{"formula": "bilayer PdCoSe4", "xc": "ML-r2SCAN+rVV10", "remark": "this method failed a lab check", "separation energy per unit area [J/m2]": 0.665}
{"formula": "Na₂Pt(OH)₆ bilayer", "xc": "ML-r2SCAN+rVV10", "remark": "this method failed a lab check", "separation energy per unit area [J/m2]": 0.620}
{"formula": "SbS₂ bilayer", "xc": "ML-r2SCAN+rVV10", "remark": "this method failed a lab check", "separation energy per unit area [J/m2]": 0.318}
{"formula": "V₂CS₂ bilayer", "xc": "ML-r2SCAN+rVV10", "remark": "this method failed a lab check", "separation energy per unit area [J/m2]": 0.401}
{"formula": "SbBiO₃ bilayer", "xc": "ML-r2SCAN+rVV10", "remark": "this method failed a lab check", "separation energy per unit area [J/m2]": 0.403}
{"formula": "Bi₂AgS₄ bilayer", "xc": "ML-r2SCAN+rVV10", "remark": "this method failed a lab check", "separation energy per unit area [J/m2]": 0.403}
{"formula": "Ta₂GeTe₆ bilayer", "xc": "ML-r2SCAN+rVV10", "remark": "this method failed a lab check", "separation energy per unit area [J/m2]": 0.347}
{"formula": "VAgP₂S₆ bilayer", "xc": "ML-r2SCAN+rVV10", "remark": "this method failed a lab check", "separation energy per unit area [J/m2]": 0.249}
{"formula": "TaSnTe₃ bilayer", "xc": "ML-r2SCAN+rVV10", "remark": "this method failed a lab check", "separation energy per unit area [J/m2]": 0.333}
{"formula": "CoCl₂ bilayer", "xc": "ML-r2SCAN+rVV10", "remark": "this method failed a lab check", "separation energy per unit area [J/m2]": 0.207}
{"formula": "bilayer LaI2", "xc": "ML-r2SCAN+rVV10", "remark": "this method failed a lab check", "separation energy per unit area [J/m2]": 0.211}
{"formula": "2L black Ti", "xc": "ML-r2SCAN+rVV10", "remark": "this method failed a lab check", "separation energy per unit area [J/m2]": 0.370}